Estimates, from a fitted model

ML-estimated volume per atom [Å³]:
Dy$_{0.94}$Ti$_{0.06}$Mg, 27.0
HoAs$_4$HO$_{12}$, 12.67
Cmc21 Ca2As2O7, 13.46
NdPd2Sn, 20.1
TmPS, 18.89
Sb$_2$PbCCl$_{14}$, 28.9
Cl7 O4 Rh1 Si4 Ti2, 22.0
Rb$_2$Pr$_2$Ti$_3$S$_{10}$, 24.2
I-4c2 NiH8SO8, 8.71
YHf$_4$P, 21.4
Co$_3$As$_4$, 14.58
In(GaHf)$_2$, 18.95
KAg$_4$BH$_6$O$_2$F$_4$, 12.36
Sr$_3$Ge$_4$P$_6$, 23.4
In$_5$SH$_5$N$_4$, 14.82
NiZr$_5$N$_3$H$_9$I$_2$, 13.35
GeCs$_2$S$_3$, 33.8
Ca$_3$MgNb$_2$O$_9$, 11.96
Sr0.99Y0.01PbAu, 27.6
CuCa$_5$S$_4$Cl$_4$O$_{12}$, 16.49
Yb2Ga9Pt3, 17.40
SrV$_2$ZnO$_7$ (No. 14), 13.40
Mn(ClO$_3$)$_2$, 15.40
Al$_4$Cd$_2$Si$_5$O$_{18}$, 13.08